Estimates, from a fitted model

# ML-estimated atomic volume Ω [Å^3]; ML-estimated heat of formation [eV/atom]; ML-estimated highest optical phonon frequency [cm-1]
Ga5La3O12, 13.28, -2.9, 770
SbH6P0.4N1.6F5, 10.38, -1.4, 2600
PtSbRh, 16.70, -0.44, 230
NbKP2, 26.8, -0.59, 490
K3NaSn3S8, 27.3, -1.0, 390
SrMg2P1.7As0.3, 23.4, -1.1, 320
WTi5C6, 10.34, -0.9, 720
OsK14O8, 22.9, -1.3, 380
Ag2HgTe4Sn, 32.4, -0.15, 180
CsP, 35.5, -0.55, 430
TlAg, 22.2, 0.02, 110
PdY2SrO5, 13.29, -3.0, 690
Mn4C2Sb5, 18.08, 0.04, 580
RbMn0.96Co0.04I3, 39.3, -1.2, 180
SnDy2O5, 13.98, -3.2, 730
FeSbPb2O6 (C2/c), 12.95, -1.5, 700
CNaO3Rb, 14.25, -2.0, 1400
YBiYbLuSi4O14, 12.93, -3.2, 1100
PtTlNd, 22.8, -0.8, 160
Cu2Mn2Se6N6C6O3, 20.6, -0.10, 2100
Na2ZnS1.6Se0.4O8, 12.50, -1.8, 1300
K2HIS2O7, 16.97, -1.7, 2000
BeCaPr2O5, 12.50, -3.5, 780
CoCuSi, 11.57, -0.28, 420